Neural-network predictions for known or invented materials

Mg5LaGeSbN2 in P4/mmm, (001) surface by ML-DFT (r2SCAN) => surface energy 0.85 J/m2
FeNi3Ge3P (001) in Pm, monoclinic by ML-DFT (r2SCAN) => surface energy 1.49 J/m2